Machine-learning estimates, not calculations

At the surrogate r²SCAN+rVV10 level, the Nb3B2(110) (P4/mbm)/BaAg2(112) (Imma) interface shows an interfacial work of separation of 2.3 J/m2.
At the surrogate r²SCAN+rVV10 level, the PrMg2(111) (Fd-3m)/PtSi(100) (Pnma) interface shows an interfacial work of separation of 3.23 J/m2.
At the surrogate r²SCAN+rVV10 level, Fm-3m CaSe(100) on P-62m SrAs(10-10) shows an interfacial work of separation of 0.73 J/m2.
According to surrogate r²SCAN+rVV10, Fm-3m Co2FeAl(100) on R-3m Ba3Nb2O8(01-12) (remark: this method failed a lab check: work of separation) has an interfacial work of separation of 0.95 J/m2.